CuPd(110)/Mo$_{2}$B(101) stack by ML-r²SCAN+rVV10 (remark: this method failed a lab check) -> wetting angle 2 deg
In(101)/Mg$_{2}$SiO$_{4}$(100) stack by ML-r²SCAN+rVV10 (remark: this method failed a lab check) -> wetting angle 70 deg
Na(110)/VSi-ended V$_{3}$Si(001) stack by ML-r²SCAN+rVV10 (remark: this method failed a lab check) -> wetting angle 0 deg
Mg(0001)/ZrSiO$_{4}$(101) stack by ML-r²SCAN+rVV10 (remark: this method failed a lab check) -> wetting angle 53 deg
Ca(111)/Pb-ended PbTiO$_{3}$(100) stack by ML-r²SCAN+rVV10 (remark: this method failed a lab check) -> wetting angle 21 deg
CuAu(101)/ZrC(110) stack by ML-r²SCAN+rVV10 (remark: this method failed a lab check) -> wetting angle 1 deg
Tl(0001) on YOF(0001) (rhombohedral oxyfluoride structure) by ML-r²SCAN+rVV10 (remark: this method failed a lab check) -> wetting angle 108 deg
Rh(111)/MgTiO$_{3}$(0001) stack by ML-r²SCAN+rVV10 (remark: this method failed a lab check) -> wetting angle 129 deg
Co(0001) on MgTiO3(10−14) (ilmenite structure) by ML-r²SCAN+rVV10 (remark: this method failed a lab check) -> wetting angle 122 deg
Mg(0001)/GaN(10$\bar{1}$0) stack by ML-r²SCAN+rVV10 (remark: this method failed a lab check) -> wetting angle 1 deg
Pb(111)/HfN(110) stack by ML-r²SCAN+rVV10 (remark: this method failed a lab check) -> wetting angle 0 deg
Pd(111)/baddeleyite-structured HfO$_{2}$(001) stack by ML-r²SCAN+rVV10 (remark: this method failed a lab check) -> wetting angle 104 deg
Pb(111)/ScN(001) stack by ML-r²SCAN+rVV10 (remark: this method failed a lab check) -> wetting angle 46 deg
Cu(111)/Y-ended YB$_{2}$(11$\bar{2}$1) stack by ML-r²SCAN+rVV10 (remark: this method failed a lab check) -> wetting angle 71 deg
Li(110)/Sr-ended SrSnO$_{3}$(010) stack by ML-r²SCAN+rVV10 (remark: this method failed a lab check) -> wetting angle 18 deg
Ag(001) on ReB2(10−10) (rhenium diboride structure) by ML-r²SCAN+rVV10 (remark: this method failed a lab check) -> wetting angle 9 deg